Task: estimate the ML-r2SCAN on a learned potential's paths result for strontium interstitial migration in Sr₂GdRuO₆ (space group R3m) (ion charge: 2, path: the easiest).
Answer: migration barrier 0.4 eV